A fitted model's guesses

Within ML-r²SCAN on a learned potential's paths, Ba<sub>i</sub> migration in Sn<sub>4</sub>BaO<sub>9</sub> (space group Pmmn) (ion charge: 2, path: the easiest) is found to have a migration barrier of 2.36 eV.
InAlSb (In content 87.5%)/CdMgTe (Cd content 12.5%), strained to Hg<sub>0.25</sub>Zn<sub>0.75</sub>Te (001) was studied in ML-HSE06 with spin–orbit coupling (remark: this method failed a lab check), where its hole barrier from the first layer into the second equals 1.42 eV.